Source of all values: a machine-learned model estimating the named method's output, not calculations or measurements. Some random noise has been added.

Q: What is the estimated DFT (r2SCAN) work of adhesion (energy per area to part the interface into relaxed surfaces, leaving the impurity where the energy is lower) for cobalt(0001)/magnesium tungstate (010) with Cr at a dose of 8.7e14 cm^-2 between film and substrate (remark: not checked against measurements)? A: 1.91 J/m^2.
If you need the interfacial work of separation (both surfaces relaxed, impurity retained by the one that binds it more strongly) for bismuth(0001) on N-terminated tungsten carbide-type tantalum nitride (10$\bar{1}$2) with 6.8 B atoms per square nanometre between them (remark: not checked against measurements), estimated DFT (r2SCAN) gives about 0.17 J/m^2.
Within the estimated r2SCAN+rVV10 approximation, the relaxed separation energy per unit area for a layer of niobium(110) on a substrate of lanthanum oxide (0001) with 1/2 ML of C sandwiched between them (remark: this method failed a lab check: a work of adhesion's change between two substrates) takes the value about 1.33 J/m^2.
Method: estimated r2SCAN+rVV10; property: work of separation (relaxed, with the impurity staying on whichever surface gives the lower energy); structure: the vanadium(110)/V-terminated vanadium aluminum carbide (0001) interface with an amount of Cl equivalent to 0.78 ML (remark: this method has passed no lab check, and failed one on pairs that react); value: 1.66 J/m^2.
Going by estimated DFT (r2SCAN), the relaxed film-substrate work of separation for the niobium(110)/Pb-terminated lead titanate (100) boundary decorated with B impurities at 1.1e15 cm⁻² (remark: not checked against measurements) should be about 0.99 J/m^2.
The estimated DFT (r2SCAN) result for the interfacial work of separation (both surfaces relaxed, impurity retained by the one that binds it more strongly) of silver(111) deposited over a sheet density of 7.6e14 S atoms per cm² on molybdenum disilicide (001) (remark: not checked against measurements) is 0.4 J/m^2.
